Machine-learning estimates, not calculations

With surrogate r2SCAN+rVV10, we obtain for cubic TiPtGe(110) with a cubic TiC(100) overlayer (remark: this method failed a lab check: work of separation) an ideal work of separation of 2.48 J/m².
Calculations on the B-terminated MgB2(0001)/Nb(110) interface with surrogate r2SCAN+rVV10 (remark: this method has passed no lab check, and failed one on pairs that react) yield an ideal work of separation of 7.09 J/m².
Calculations on FeB-type ZrGe(001) with a hexagonal Co(10-10) overlayer with surrogate r2SCAN+rVV10 yield an ideal work of separation of 3.12 J/m².
With surrogate r2SCAN+rVV10, we obtain for tetragonal BaNb4O6(001) with a cubic YMg(100) overlayer an ideal work of separation of 2.33 J/m².
With surrogate r2SCAN+rVV10, we obtain for Fm-3m LaSe(100) on R3m ZrCl2(0001) (remark: this method failed a lab check: work of separation) an ideal work of separation of 0.34 J/m².
Calculations on P4/nmm ZrSiSe(001) on Pm-3m Ni3Ge(111) with surrogate r2SCAN+rVV10 yield an ideal work of separation of 1.08 J/m².
With surrogate r2SCAN+rVV10, we obtain for hexagonal NbN(10-10) with an orthorhombic Nb2B3(010) overlayer an ideal work of separation of 3.62 J/m².
With surrogate r2SCAN+rVV10, we obtain for trigonal Ge2Sb2Te5(0001) with a cubic Ir(111) overlayer (remark: this method failed a lab check: work of separation) an ideal work of separation of 1.78 J/m².